Surrogate-model predictions

1. polar orthorhombic HfO2, La occupying one Hf site paired with substitutional Hf on the O site at nearest-neighbour distance: ML-estimated HSE06 complex binding energy with E_F at the conduction band's bottom 0.19 eV